Surrogate-model predictions for known or invented materials (not simulated directly):

At the ML-r²SCAN+rVV10 level, (NH4)2Fe2P6O18·8H2O in P-1 shows a bulk elastic modulus of 41.8 GPa.

According to ML-r2SCAN, CaSrN<sub>2</sub> in C2/m, #12 has a bulk elastic modulus of 54 GPa.

At the ML-r2SCAN level, HfGaSc<sub>2</sub> in P4/mmm, #123 shows a bulk elastic modulus of 83 GPa.

At the ML-r2SCAN level, Tl<sub>2</sub>NaRb<sub>6</sub>F<sub>9</sub> in C2/c, #15 shows a bulk elastic modulus of 28.7 GPa.

At the ML-r2SCAN level, Au<sub>4</sub>AgSc in C2/m, #12 shows a bulk elastic modulus of 130 GPa.

At the ML-r2SCAN level, NbTa<sub>3</sub>N<sub>4</sub> in P-6m2, #187 shows a bulk elastic modulus of 357 GPa.

At the ML-r²SCAN+rVV10 level, Hf<sub>15</sub>Te<sub>16</sub> in I4mm, #107 shows a bulk elastic modulus of 58 GPa.

According to ML-r²SCAN+rVV10, In<sub>4</sub>ZnCdNa<sub>4</sub>Se<sub>4</sub>Te<sub>6</sub> in C2, #5 has a bulk elastic modulus of 26.7 GPa.

At the ML-r²SCAN+rVV10 level, LiInI<sub>4</sub>O<sub>12</sub> in P-1, #2 shows a bulk elastic modulus of 39.5 GPa.

According to ML-r²SCAN+rVV10, ReKSe<sub>4</sub> in Pbcn, #60 has a bulk elastic modulus of 17.0 GPa.

At the ML-PBEsol level, Sc2NbN3 in Immm shows a bulk elastic modulus of 258 GPa.

According to ML-r2SCAN, AlCu<sub>2</sub>Sr in F-43m, #216 has a bulk elastic modulus of 57 GPa.

At the ML-r²SCAN+rVV10 level, TiEuAs in I4/mcm, #140 shows a bulk elastic modulus of 64 GPa.

At the ML-r2SCAN level, F<sub>2</sub>Pt<sub>4</sub>N in P6<sub>3</sub>/mmc, #194 shows a bulk elastic modulus of 157 GPa.

At the ML-r2SCAN level, Ca6AuAg5 in Cmmm shows a bulk elastic modulus of 43.3 GPa.

At the ML-r2SCAN level, Fe<sub>13</sub>GeO<sub>12</sub> in R-3m, #166 shows a bulk elastic modulus of 163 GPa.

According to ML-r2SCAN, AlPd<sub>5</sub>Te in P4/mmm, #123 has a bulk elastic modulus of 149 GPa.

At the ML-PBEsol level, EuLaH<sub>5</sub> in I4<sub>1</sub>md, #109 shows a bulk elastic modulus of 62 GPa.

At the ML-r2SCAN level, Sc2Co2Ga in Immm shows a bulk elastic modulus of 111 GPa.

At the ML-r2SCAN level, Sc<sub>2</sub>Mg<sub>3</sub>YCa<sub>3</sub> in P-6, #174 shows a bulk elastic modulus of 31.8 GPa.

At the ML-r2SCAN level, Ga<sub>3</sub>Ca<sub>3</sub>PSi<sub>2</sub>O<sub>14</sub> in P321, #150 shows a bulk elastic modulus of 117 GPa.

At the ML-r2SCAN level, Sn<sub>2</sub>LaCa in Amm2, #38 shows a bulk elastic modulus of 49.7 GPa.

According to ML-r²SCAN+U, Bi16MgAg7O48 in C2/m has a bulk elastic modulus of 130 GPa.

At the ML-r2SCAN level, Mg2B5Rh6 in Pnma shows a bulk elastic modulus of 215 GPa.